Sm2Y2AlSiGe2Rh6 (No. 42) was studied in ML-DFT-r2SCAN, where its reflectance at 550 nm equals 50 %.

CuZn2Ga (No. 59) was studied in ML-DFT-r2SCAN, where its reflectance at 550 nm equals 75 %.

Within ML-DFT-r2SCAN, GaCo2In (Fm-3m) is found to have a reflectance at 550 nm of 49 %.

Within ML-DFT-r2SCAN, LaMg2Ir2Co2 (R-3m) is found to have a reflectance at 550 nm of 57 %.